Estimates, from a fitted model

compound | ML-estimated thermal conductivity [W/(cm K)]
Li9SbTe6: 0.0098
Ir3Sr2S2: 0.056
SrCs4O3: 0.0090
ScAsS: 0.062
Ge2O7Sm2 (C2/m, no. 12): 0.0341
strontium arsenide (Sr3As2): 0.0151
EuBr2: 0.0102
Bi6Sr2Te6O29: 0.0147
MnNa2Se2: 0.0186
La5Er3O12: 0.0305
BiCuTeSe: 0.0085
BiAgO2 (Fm-3m, no. 225): 0.0161
Au3BBr23Cs3Zr7: 0.0051
Nb2PdS6: 0.130
Bi2Zn2Yb: 0.0192
InLuS3: 0.0229
SbBr5: 0.0079
TmP: 0.098
Hg2BaTe3: 0.00429
Cs6NaAlIn2Se8: 0.00403
SnBeAs2: 0.111
Cd5Tl2Se8: 0.0107
Cr0.03BeAl1.97O4: 0.268
Pd8GaCr4: 0.191